Every entry in this file is a machine-learned estimate of what the listed functional would return, not a calculated or measured result. Some random noise has been added.

Within ML-predicted r2SCAN, the relaxed separation work for the Mo(110)/Mo-terminated SrMoO$_3$(001) (cubic perovskite structure) stack with C impurities at 4.8e14 cm⁻² between the layers (remark: not checked against measurements) comes to 1.8 J/m^2.
For the relaxed adhesion energy (work per area to split the interface, minimized over which surface keeps the impurity) for the Pt(001)/O-terminated PdCoO$_2$(0001) (delafossite structure) junction incorporating B at an areal density of 12.2 nm^-2 (remark: this method has passed no lab check, and failed one on pairs that react), the ML-predicted r²SCAN+rVV10 value is 3.8 J/m^2.
Note on TiSi-terminated Ti$_5$Si$_3$(10$\bar{1}$1) (Mn5Si3 structure) coated with W(110), with 8.2 atoms of H per square nanometre at the boundary (remark: this method has passed no lab check, and failed one on pairs that react): relaxed work of separation (impurity left on the energetically preferred surface) with ML-predicted r²SCAN+rVV10 is about 3.2 J/m^2.
ML-predicted r²SCAN+rVV10 | the V(110)-on-LaInO$_3$(100) (orthorhombic perovskite structure) interface carrying 1.1e15 P atoms per square centimetre (remark: this method failed a lab check: a work of adhesion's change between two substrates) | relaxed separation work (lower of the values for leaving the impurity on the film or on the substrate) | 1.24 J/m^2
Entry for the RuAl(110)/Mo$_2$C(111) (ζ-Fe2N structure) stack with F at a coverage of 0.46 ML between the layers (remark: this method has passed no lab check, and failed one on pairs that react): ML-predicted r²SCAN+rVV10 relaxed adhesion energy (work per area to split the interface, minimized over which surface keeps the impurity) = 1.5 J/m^2.
We consider the Au(111)/RuO$_2$(101) (rutile structure) boundary decorated with 5.1e14 atoms/cm² of Al (remark: this method has passed no lab check, and failed one on pairs that react), for which the ML-predicted r²SCAN+rVV10 relaxed work of separation is 1.31 J/m^2.
For the relaxed work of separation of Sb(0001) in contact with Zr-terminated ZrB$_2$(0001) (aluminium diboride structure) across an interface containing 11.5 F atoms per square nanometre (remark: this method has passed no lab check, and failed one on pairs that react), ML-predicted r²SCAN+rVV10 yields about 0.41 J/m^2.
The predicted relaxed separation energy per unit area for Mo(110)/La$_2$O$_3$(0001) (A-type sesquioxide structure) with 1.4e15 atoms/cm² of Cr between film and substrate (remark: not checked against measurements), using ML-predicted r2SCAN, is about 1.6 J/m^2.
Here the film-substrate work of separation (including relaxation, with the impurity remaining on the surface where it is more stable) for the Au(001)/TaB(101) (CrB structure) interface with H impurities at 1.1e15 cm⁻² (remark: this method has passed no lab check, and failed one on pairs that react) is given by ML-predicted r²SCAN+rVV10 as 1.4 J/m^2.
Based on ML-predicted r2SCAN, the relaxed separation work for the V(110)/HfC(110) (rock salt structure) stack with an amount of F equivalent to 1/2 ML between the layers (remark: not checked against measurements) is estimated at 1.8 J/m^2.
The ML-predicted r²SCAN+rVV10 result for the relaxed adhesion energy (work per area to split the interface, minimized over which surface keeps the impurity) of an overlayer of Ag(111) on ZrO$_2$(001) (tetragonal zirconia structure) with 1.1e15 F atoms per square centimetre at the buried interface (remark: this method failed a lab check: a work of adhesion's change between two substrates) is 1.2 J/m^2.
Property: relaxed work of separation (impurity left on the energetically preferred surface); system: the Au(001)/ZnF$_2$(110) (rutile structure) junction incorporating 0.58 ML of Cl (remark: not checked against measurements); ML-predicted r2SCAN value: 0.00 J/m^2.
ML-predicted r²SCAN+rVV10 puts the separation energy per unit area (after relaxation, impurity kept on the side that minimizes the energy) for the Sb(0001)/Ta$_2$C(01$\bar{1}$1) (anti-CdI2 structure) junction incorporating 13.9 atoms of Zr per square nanometre (remark: this method has passed no lab check, and failed one on pairs that react) at 2.99 J/m^2.
Estimated relaxed work of separation for TiAl(101) on Hf-terminated SrHfO$_3$(101) (orthorhombic perovskite structure) with 0.45 ML of Zr trapped beneath the film (remark: not checked against measurements) (ML-predicted r2SCAN): about 1.74 J/m^2.
According to ML-predicted r2SCAN, the relaxed separation work for TiAl(101) bonded to BeAl$_2$O$_4$(101) (olivine structure) with C at a dose of 7.9e14 cm^-2 in between (remark: not checked against measurements) equals 1.07 J/m^2.
Going by ML-predicted r²SCAN+rVV10, the work of separation (relaxed, with the impurity staying on whichever surface gives the lower energy) for the Pt(111)/Pt-terminated PtCoO$_2$(0001) (delafossite structure) junction incorporating 12.5 atoms/nm² of F (remark: this method has passed no lab check, and failed one on pairs that react) should be 2.1 J/m^2.
